Estimates from a network trained on simulations for materials that may not exist:

Q: What does ML-HSE06 with spin–orbit coupling give for AlAs0.6875P0.3125/In0.3125Al0.375Ga0.3125As on GaAs(001) (remark: this method failed a lab check)?
A: The valence band offset (AlAs0.6875P0.3125 relative to In0.3125Al0.375Ga0.3125As) is -0.6 eV.

Q: What does ML-DFT (r2SCAN) give for non-crystalline tellurium tungsten oxide (Te0.74W0.26O2.26) (remark: a learned potential made the glass)?
A: The total dielectric constant (electronic + ionic) is 25.

Task: estimate the ML-RPBE result for the (20-1) surface of Ba3CaTe2O2 (C2/m).
Answer: CO adsorption energy (RPBE) -0.4 eV

Task: estimate the ML-r2SCAN+rVV10 result for Ce(001) on TiC(001) (rock salt structure) (remark: this method failed a lab check).
Answer: work of interfacial separation per unit area 2.6 J/m²

Q: What does ML-r2SCAN+rVV10 give for a (122) slab of Zn6H4AgN5 (P-1) (from the bulk band edges)?
A: The VBM depth below vacuum is 4.5 eV.

Q: What does ML-HSE06+D3 give for NTeBr (R3m)?
A: The ε_inf is 7.4.

Task: estimate the ML-DFT (r2SCAN) result for Fe6Ti5Ta3Si2C (P3).
Answer: modulus of elasticity in shear 116 GPa

Task: estimate the ML-DFT (r2SCAN) result for Mg2La4SrBa (P2/m).
Answer: Drude plasma frequency 2.0 eV

Q: What does ML-DFT (r2SCAN) give for Ag2MnY2 (Immm)?
A: The enthalpy of formation is -0.2 eV per atom.

Q: What does ML-DFT (r2SCAN) give for Sn3InY2 (Amm2)?
A: The K_0 is 63 GPa.

Task: estimate the ML-HSE06 on a learned potential's paths result for migration of the La interstitial in Al3LaO6 (Ia-3) (ion charge: 3, path: the easiest).
Answer: activation barrier for hopping 1.5 eV

Q: What does ML-r2SCAN+U give for a (201) slab of MnBa2F7 (P21) (from the bulk band edges)?
A: The VBM depth below vacuum is 6.7 eV.